glassy Sn0.5Hf0.5O2 | ML-r2SCAN with HSE06's shift (remark: a learned potential made the glass; this method failed a lab check) | predicted Tauc gap: 3.59 eV
glassy Zr0.7W0.3O2.3 | ML-r2SCAN with HSE06's shift (remark: a learned potential made the glass; this method failed a lab check) | predicted Tauc gap: 4.19 eV
amorphous Si76Cu24 oxynitride with 19% N | ML-r2SCAN with HSE06's shift (remark: a learned potential made the glass; this method failed a lab check) | predicted Tauc gap: 4.34 eV
glassy Ta0.41Zr0.37Ca0.22O1.99 | ML-r2SCAN with HSE06's shift (remark: a learned potential made the glass; this method failed a lab check) | predicted Tauc gap: 4.96 eV
glassy La0.68Zr0.17Al0.11Si0.04O1.6 | ML-r2SCAN with HSE06's shift (remark: a learned potential made the glass; this method failed a lab check) | predicted Tauc gap: 5.24 eV
glassy Ge0.47Te0.43Se0.1 | ML-r2SCAN with HSE06's shift (remark: a learned potential made the glass; this method failed a lab check) | predicted Tauc gap: 0.41 eV
glassy germanium silicon oxynitride (Si/(Ge+Si) = 0.17, N/(N+O) = 0.05) | ML-r2SCAN with HSE06's shift (remark: a learned potential made the glass; this method failed a lab check) | predicted Tauc gap: 4.69 eV
glassy Ge0.22Te0.6S0.18 | ML-r2SCAN with HSE06's shift (remark: a learned potential made the glass; this method failed a lab check) | predicted Tauc gap: 0.73 eV
glassy Si0.73Zr0.23B0.04O1.98 | ML-r2SCAN with HSE06's shift (remark: a learned potential made the glass; this method failed a lab check) | predicted Tauc gap: 5.98 eV
glassy Ge0.72Si0.28O2 | ML-r2SCAN with HSE06's shift (remark: a learned potential made the glass; this method failed a lab check) | predicted Tauc gap: 5.26 eV
glassy Ge0.13Se0.59S0.28 | ML-r2SCAN with HSE06's shift (remark: a learned potential made the glass; this method failed a lab check) | predicted Tauc gap: 1.82 eV
glassy Y0.41Zr0.34Si0.25O1.79 | ML-r2SCAN with HSE06's shift (remark: a learned potential made the glass; this method failed a lab check) | predicted Tauc gap: 5.49 eV
glassy Ta0.56Ca0.44O1.84 | ML-r2SCAN with HSE06's shift (remark: a learned potential made the glass; this method failed a lab check) | predicted Tauc gap: 5.07 eV
glassy Zn0.18Ge0.19Te0.63 | ML-r2SCAN with HSE06's shift (remark: a learned potential made the glass; this method failed a lab check) | predicted Tauc gap: 0.67 eV
glassy Si0.88Mg0.1Al0.02O1.89 | ML-r2SCAN with HSE06's shift (remark: a learned potential made the glass; this method failed a lab check) | predicted Tauc gap: 7.13 eV
amorphous In53Fe47 oxynitride with 25% N | ML-r2SCAN with HSE06's shift (remark: a learned potential made the glass; this method failed a lab check) | predicted Tauc gap: 2.38 eV
amorphous Hf43La38Ni19 oxynitride with 29% N | ML-r2SCAN with HSE06's shift (remark: a learned potential made the glass; this method failed a lab check) | predicted Tauc gap: 3.39 eV
glassy Te0.71Nb0.29O2.15 | ML-r2SCAN with HSE06's shift (remark: a learned potential made the glass; this method failed a lab check) | predicted Tauc gap: 3.57 eV
glassy As0.08S0.92 | ML-r2SCAN with HSE06's shift (remark: a learned potential made the glass; this method failed a lab check) | predicted Tauc gap: 2.44 eV
non-crystalline hafnium lanthanum tantalum oxide (La/(Hf+La+Ta) = 0.31, Ta/(Hf+La+Ta) = 0.05) | ML-r2SCAN with HSE06's shift (remark: a learned potential made the glass; this method failed a lab check) | predicted Tauc gap: 5.34 eV
amorphous Zr68Ti32 oxide | ML-r2SCAN with HSE06's shift (remark: a learned potential made the glass; this method failed a lab check) | predicted Tauc gap: 4.34 eV
glassy Al0.48Si0.32Pb0.2O1.56 | ML-r2SCAN with HSE06's shift (remark: a learned potential made the glass; this method failed a lab check) | predicted Tauc gap: 4.59 eV
glassy Te0.66Ti0.28Zr0.06O2 | ML-r2SCAN with HSE06's shift (remark: a learned potential made the glass; this method failed a lab check) | predicted Tauc gap: 3.58 eV
amorphous Al55Si27Ta18 oxide | ML-r2SCAN with HSE06's shift (remark: a learned potential made the glass; this method failed a lab check) | predicted Tauc gap: 5.19 eV